Te0.8Sr0.2O1.8 glass / ML-r2SCAN+rVV10 (remark: a learned potential made the glass) / elastic modulus (E) 40 GPa
barium zirconium oxynitride glass (Zr/(Ba+Zr) = 0.35, N/(N+O) = 0.38) / ML-r2SCAN+rVV10 (remark: a learned potential made the glass) / elastic modulus (E) 50 GPa
Te0.63Ge0.3B0.07O1.96 glass / ML-r2SCAN+rVV10 (remark: a learned potential made the glass) / elastic modulus (E) 49 GPa
Zr0.56Ti0.32La0.12O1.94 glass / ML-r2SCAN+rVV10 (remark: a learned potential made the glass) / elastic modulus (E) 125 GPa
Zn0.39Sn0.29Si0.16W0.16O1.77 glass / ML-r2SCAN+rVV10 (remark: a learned potential made the glass) / elastic modulus (E) 85 GPa
H0.53Zn0.47 glass (density 1.854 g/cm³) / ML-r2SCAN+rVV10 (remark: a learned potential made the glass) / elastic modulus (E) 66 GPa
aluminum calcium silicon oxynitride glass (Ca/(Al+Ca+Si) = 0.31, Si/(Al+Ca+Si) = 0.27, N/(N+O) = 0.19) / ML-r2SCAN+rVV10 (remark: a learned potential made the glass) / elastic modulus (E) 108 GPa
amorphous La79B21 oxide / ML-r2SCAN+rVV10 (remark: a learned potential made the glass) / elastic modulus (E) 76 GPa